ML-r²SCAN+rVV10 with HSE06 band edges predicts that rhombohedral Th3N4(0001) grown on cubic C(100) has a valence offset (film less substrate) of -0.03 eV. ML-r²SCAN+rVV10 with HSE06 band edges predicts that the CuAu(101)/NaTaO3(120) interface has an electron barrier of 0.38 eV. ML-r²SCAN+rVV10 gives monoclinic Ba3 O5 Zn2 [P21/c] a predicted band gap of 2.75 eV. ML-DFT-HSE06 predicts that Cl(O) in cubic N2 O6 Sr1 [Pa-3] (remark: further charges may be stable) has a transition level above valence band (+1/0) of 2.33 eV. ML-r²SCAN+rVV10 gives triclinic B55 Be1 Sb7 Si7 [P1] a predicted band gap of 1.58 eV. ML-DFT-r2SCAN gives orthorhombic Hf1 Ni1 Zr1 [Ima2] a shear modulus of 27.4 GPa. ML-DFT-r2SCAN predicts that a (112)-oriented tetragonal Au2 Si2 Sm1 surface [I4/mmm] has a work function of 4.44 eV. ML-r²SCAN+rVV10 predicts that orthorhombic Ga1 Sb1 Y2 [Cmcm] has a predicted band gap of 0.00 eV.